Crystal, Symmetry, Theory, Result
Cu15 O32 Rb1 Sc7 Ta1, P1, ML-r²SCAN+U, energy by which FM order is favored over the best competing order -2 meV per magnetic atom
H12 Li2 N6 O7 S1 Se3, C2/c, ML-r²SCAN+rVV10 shifted to the HSE06 gap, Abbe number (νd) 39.0